ordered Ga<sub>0.875</sub>In<sub>0.125</sub>P (F-43m), neutral phosphorus vacancy (VP), P-rich by ML-DFT-r2SCAN -> E<sub>form</sub> 3.6 eV
Li16Hf7ZrSe16O8 (Immm), neutral Se vacancy, Se-rich by ML-r²SCAN+rVV10 -> E<sub>form</sub> 4.2 eV
Pt<sub>2</sub>Bi<sub>2</sub>S<sub>7</sub> (Fd-3m), neutral sulfur vacancy (VS), S-rich by ML-DFT-r2SCAN -> E<sub>form</sub> 1.2 eV
Ag3PSe3 (Pnma), neutral Ag vacancy, Ag-rich by ML-DFT-r2SCAN -> E<sub>form</sub> 0.3 eV
Ag18Cd11Sn9SbHS39 (P1), neutral Cd vacancy, Cd-rich by ML-DFT-r2SCAN -> E<sub>form</sub> 2.0 eV
Ti<sub>2</sub>LaN<sub>2</sub> (Immm), neutral nitrogen vacancy (VN), N-rich by ML-DFT-r2SCAN -> E<sub>form</sub> 4.5 eV
BiIn<sub>8</sub>As<sub>7</sub> (F-43m), neutral bismuth vacancy (VBi), Bi-rich by ML-DFT-r2SCAN -> E<sub>form</sub> 1.8 eV
BaCa2O3 (Pmma), neutral O vacancy, O-rich by ML-r²SCAN+U -> E<sub>form</sub> 6.6 eV
SnTi4N3 (P63/mmc), neutral N vacancy, N-rich by ML-DFT-r2SCAN -> E<sub>form</sub> 3.0 eV
AsSbO<sub>5</sub> (P4<sub>1</sub>2<sub>1</sub>2), neutral oxygen vacancy (VO), O-rich by ML-DFT-r2SCAN -> E<sub>form</sub> 2.5 eV
V<sub>6</sub>KSe<sub>8</sub>O<sub>24</sub> (Cm), neutral oxygen vacancy (Vac<sub>O</sub>), O-rich by ML-DFT-r2SCAN -> E<sub>form</sub> 2.1 eV
Zn<sub>5</sub>Hf<sub>5</sub>Ba<sub>2</sub> (Amm2), neutral zinc vacancy (VZn), Zn-rich by ML-r²SCAN+rVV10 -> E<sub>form</sub> 1.5 eV
AuNi<sub>4</sub>Tb (F-43m), neutral nickel vacancy (VNi), Ni-rich by ML-DFT-r2SCAN -> E<sub>form</sub> 0.9 eV
Pt<sub>4</sub>IrFe<sub>5</sub> (Pmmm), neutral platinum vacancy (VPt), Pt-rich by ML-DFT-r2SCAN -> E<sub>form</sub> 2.1 eV
Pt<sub>2</sub>Pd (Fddd), neutral palladium vacancy (VPd), Pd-rich by ML-DFT-r2SCAN -> E<sub>form</sub> 0.9 eV
CdZnSn2As4 (I-4), neutral Cd vacancy, Cd-rich by ML-DFT-r2SCAN -> E<sub>form</sub> 2.2 eV
BaIrZnAl2 (P4/mmm), neutral Zn vacancy, Zn-rich by ML-DFT-r2SCAN -> E<sub>form</sub> 1.6 eV
Ca3Al3N5 (P-1), neutral N vacancy, N-rich by ML-DFT-r2SCAN -> E<sub>form</sub> 4.6 eV
Be<sub>3</sub>Zr<sub>2</sub>Ca<sub>10</sub>C<sub>2</sub>O<sub>4</sub> (P1), neutral carbon vacancy (VC), C-rich by ML-DFT-r2SCAN -> E<sub>form</sub> 1.4 eV
Ag2BeIn2Te5 (No. 8), neutral Ag vacancy (VAg), Ag-rich chemical potentials by ML-DFT-r2SCAN -> E<sub>form</sub> 0.3 eV
Al<sub>4</sub>AuPt<sub>2</sub> (R-3m), neutral platinum vacancy (VPt), Pt-rich by ML-DFT-r2SCAN -> E<sub>form</sub> 3.1 eV
SrPtS2 (Cmcm), neutral S vacancy, S-rich by ML-r²SCAN+rVV10 -> E<sub>form</sub> 2.6 eV
Sn<sub>2</sub>Ga<sub>2</sub>Mg<sub>3</sub>GeAs<sub>8</sub> (P1), neutral arsenic vacancy (VAs), As-rich by ML-r²SCAN+rVV10 -> E<sub>form</sub> 2.2 eV
La2Pt4In3 (Cmce), neutral In vacancy, In-rich by ML-DFT-r2SCAN -> E<sub>form</sub> 1.5 eV